ML estimates for real and hypothetical materials.

* HgGe2S2 [P3_2]: ML-r2SCAN+rVV10 hole effective mass 0.60 mₑ
* strontium lanthanum uranium phosphide (Sr3La2UP6) [C2/m]: ML-r2SCAN+rVV10 hole effective mass 1.39 mₑ
* Cs2RaTa2O7 [I4/mmm]: ML-DFT-r2SCAN hole effective mass 3.6 mₑ
* yttrium technetium oxide (Y3TcO7) [Amm2]: ML-DFT-r2SCAN hole effective mass 5.3 mₑ
* LiTlYBr5 [C2/c]: ML-r2SCAN+rVV10 hole effective mass 1.90 mₑ
* AlVTe2W2Se6 [Pm]: ML-r2SCAN+rVV10 hole effective mass 1.16 mₑ
* CaLaZnPO4F4 [C2]: ML-DFT-r2SCAN hole effective mass 4.4 mₑ
* SbAgW2O8 [C2/m]: ML-r2SCAN+rVV10, averaged at 300 K avg. m_h* 2.49 mₑ